AcCs5Cl8O6 / ML-estimated volume per atom / 27.9 Å³